Estimated by a model fitted to DFT

formula  functional  remark  result
PdAs2(100) on top of Cs2HgO2(001)  ML-estimated r2SCAN+rVV10  this method failed a lab check: work of separation  work of interfacial separation 0.35 J/m²
LaSb(100) on top of cubic GaN(110)  ML-estimated r2SCAN+rVV10  this method failed a lab check: work of separation  work of interfacial separation 1.81 J/m²
LaMg(100) on top of SrWO4(001)  ML-estimated r2SCAN+rVV10  this method failed a lab check: work of separation  work of interfacial separation 2.21 J/m²
NbRu(111) on top of TaSb2(10-1)  ML-estimated r2SCAN+rVV10  -  work of interfacial separation 2.94 J/m²
Ta2Si(101) on top of Pt2Si3(0001)  ML-estimated r2SCAN+rVV10  -  work of interfacial separation 3.59 J/m²
Nb3Al2C(110) on top of RbYS2(0001)  ML-estimated r2SCAN+rVV10  this method failed a lab check: work of separation  work of interfacial separation 0.38 J/m²
Pm-3m YPd3(111) on R-3c InF3(01-12)  ML-estimated r2SCAN+rVV10  this method failed a lab check: work of separation  work of interfacial separation 1.64 J/m²
Pm-3m TmMg(100) on Pm-3m ErMg(111)  ML-estimated r2SCAN+rVV10  -  work of interfacial separation 2.27 J/m²
Al4CO4(010) on top of CuFeO2(01-12)  ML-estimated r2SCAN+rVV10  -  work of interfacial separation 1.17 J/m²
Sc3InN(100) on top of TiTc(100)  ML-estimated r2SCAN+rVV10  -  work of interfacial separation 5.01 J/m²
R-3m MgCN2(01-12) on Pnma BaBr2(001)  ML-estimated r2SCAN+rVV10  -  work of interfacial separation 0.45 J/m²
TiB2(0001) on top of Pt2Si(101)  ML-estimated r2SCAN+rVV10  -  work of interfacial separation 4.58 J/m²
Pm-3m VTc(110) on R-3m TlBiS2(10-11)  ML-estimated r2SCAN+rVV10  this method failed a lab check: work of separation  work of interfacial separation 2.18 J/m²
Cu2ZnGeSe4(101) on top of SrCN2(11-20)  ML-estimated r2SCAN+rVV10  -  work of interfacial separation 1.23 J/m²
Ba3SnO(110) on top of YNiSb(110)  ML-estimated r2SCAN+rVV10  this method failed a lab check: work of separation  work of interfacial separation 1.03 J/m²
TiGa3(101) on top of AlB2-type YSi2(11-20)  ML-estimated r2SCAN+rVV10  -  work of interfacial separation 2.01 J/m²
PrB6(111) on top of Se(10-10)  ML-estimated r2SCAN+rVV10  this method failed a lab check: work of separation  work of interfacial separation 0.81 J/m²
Im-3m Li(110) on I4/mcm Zr2Ni(110)  ML-estimated r2SCAN+rVV10  -  work of interfacial separation 1.87 J/m²
CdTe(110) on top of TbVO4(100)  ML-estimated r2SCAN+rVV10  -  work of interfacial separation 0.48 J/m²
NbTe4(100) on top of hexagonal Co(10-10)  ML-estimated r2SCAN+rVV10  -  work of interfacial separation 1.57 J/m²
Nb(110) on TaSi2(10−11) (C40 structure)  ML-estimated r2SCAN+rVV10  this method has passed no lab check, and failed one on pairs that react  work of separation (WoS) 4.01 J/m²
Fm-3m Pd(100) on R3m InSe(0001)  ML-estimated r2SCAN+rVV10  this method failed a lab check: work of separation  work of interfacial separation 1.29 J/m²
Fd-3m SrPd2(111) on C2/c Pd5B2(100)  ML-estimated r2SCAN+rVV10  -  work of interfacial separation 2.68 J/m²
PdHg(101) on top of Ag3Sn(021)  ML-estimated r2SCAN+rVV10  -  work of interfacial separation 1.91 J/m²